# Values estimated by a neural network for known or invented materials

ML-r2SCAN+rVV10 gives C26H24I2FeN8B10S2 in P-1 an E_f of -0.2 eV per atom.

ML-r2SCAN+rVV10 gives Sn2TaTe6 in C2/m an E_f of -0.2 eV per atom.

ML-r2SCAN+rVV10 predicts that HeBi2O3 in Fd-3m has an E_f of -1.1 eV per atom.

ML-r2SCAN predicts that Li3In(GaO3)2 in Pbcn has an E_f of -2.1 eV per atom.

ML-r2SCAN+rVV10 gives Hf2WO7 in P21/c an E_f of -3.2 eV per atom.

ML-r2SCAN+rVV10 gives Be5Te4Se in R3m an E_f of -0.5 eV per atom.

ML-r2SCAN gives Y3Zn5In4Ga12Ni8 in P4/mmm an E_f of -0.4 eV per atom.

ML-r2SCAN predicts that Sc2Ni3HfGe4 in P4mm has an E_f of -0.7 eV per atom.